Formula  Space group  Method  Remark  Result
LaBi2O4Ti  P4/mmm, No. 123  ML-r2SCAN  -  bulk modulus B0 83 GPa
LaTe on SiGe(110)  -  ML-r2SCAN  -  interfacial energy γ 0.65 J/m2
InSe monolayer on a VS2 electrode  -  ML-r2SCAN+rVV10  -  unrelaxed interfacial cleavage energy 0.25 J/m2
amorphous Si58Sc42 oxynitride with 11% N  -  ML-r2SCAN  a learned potential made the glass  form. energy -2.99 eV/atom